Crystal	Symmetry	Method	Result
ScTi2Al3Fe3Ru3	C2/m	ML-r²SCAN	average phonon frequency ⟨ω⟩ 240 cm^-1
Mg3ZnSn2Bi6	C2/m	ML-r²SCAN	minimum principal-axis bare plasma energy ħω_p,min 3.12 eV